A fitted model's guesses for real and hypothetical materials:

ML-r2SCAN+rVV10 run on monoclinic Tl2CeMnS3 (space group #15) finished: shear elastic modulus = 14.6 GPa
ML-r2SCAN meta-GGA run on trigonal ZnPdPt2Se6 (space group #149) finished: shear elastic modulus = 27.7 GPa
ML-r2SCAN meta-GGA run on cubic SnAuSe (space group #227) finished: shear elastic modulus = 12.9 GPa
ML-r2SCAN meta-GGA run on trigonal CaMnHgP2 (space group #156) finished: shear elastic modulus = 32.2 GPa